Estimates, from a fitted model

Columns: ML-estimated longitudinal sound speed [km/s]; ML-estimated formation enthalpy [eV/atom]; ML-estimated rigidity [GPa]; ML-estimated volume per atom [Å³]
Ba3I4Cl2 = 2.88 -2.42 12.0 37
Ba$_6$Sr$_2$Li$_3$F$_{19}$ = 4.45 -3.99 30.6 15.4
Y$_4$Te$_3$ = 4.02 -1.36 28.9 29
LaAu$_3$Al$_7$ = 4.80 -0.51 52 18.3
HfTlSe2 = 2.94 -1.13 21.2 25
B$_2$Te$_3$ = 2.97 0.06 15.1 25
NiB$_4$ = 10.0 -0.13 147 7.4
LiSc(CN$_2$)$_2$ = 6.7 -0.76 27.7 11.9
KYO$_2$ = 6.2 -3.09 55 15.9
LuNi$_{0.97}$Co$_{0.03}$Sb = 4.47 -0.91 62 20
Co0.91Fe0.09O = 6.5 -1.31 65 9.8
LaOsTe$_2$ = 3.51 -0.91 29.7 26
Gd$_6$NiBi$_2$ = 3.10 -0.65 25.7 28
Cr$_{0.02}$AgBi$_{0.98}$Se$_2$ = 3.06 -0.27 18.5 25
Pd$_4$O = 4.55 -0.18 43.1 13.4
ZnMnS$_3$ = 5.3 -0.79 31.7 18.9